ML estimates.

| Compound | Symmetry | Case | Theory | Remark | Result |
|---|---|---|---|---|---|
| Bi-II | - | dilute solid solution of aluminum | ML-r²SCAN+rVV10 | - | heat of solution with respect to the pure elemental solute 0.6 eV |
| In0.4375Al0.25Ga0.3125P/Ga0.125Al0.875As heterostructure, pseudomorphic on GaAs(001) | - | - | ML-HSE06+SOC | this method failed a lab check | conduction band lineup (Al0.875Ga0.125As measured from In0.4375Al0.25Ga0.3125P) -0.1 eV |
| TaTe4Br bilayer | - | - | ML-r²SCAN+rVV10 | this method failed a lab check | work of separation W_sep 0.30 J/m2 |
| fcc Au | - | dilute solid solution of palladium | ML-r²SCAN | - | heat of solution with respect to the pure elemental solute -0.3 eV |
| P-3m1 PtS2(0001) covered by P-6m2 NbN(10-10) | - | - | ML-r²SCAN+rVV10 with HSE06 band edges | this method failed a lab check | electron Schottky barrier 0.8 eV |
| Li5Ni5P3N2O20 | P-1 | (100) surface | ML-r²SCAN+U | - | valence band maximum below the vacuum level 6.4 eV |
| Na2YO2 | P-3m1 | - | ML-r²SCAN | - | electrical resistivity at 300 K 7 uOhm cm |
| Cu6NbVS8 | P-42m | point defect Vac_Nb, at the chemical potential limit most favorable to the defect | ML-r²SCAN+rVV10 with HSE06 band edges | further charges may be stable | formation energy with the Fermi level at midgap 1.9 eV |